Surrogate-model predictions

With ML-estimated HSE06, we obtain for an extra, interstitial sodium atom beside a Te_P substitution in zinc-blende GaP (F-43m) (remark: shallow levels aren't counted) a +2/0 level relative to the VBM of 2.16 eV.
With estimated HSE06, we obtain for a Te atom occupying a Se site beside Cl substituting for Se in 2H-WSe2 (remark: shallow levels aren't counted) a thermodynamic +1/0 level above the valence band of 1.29 eV.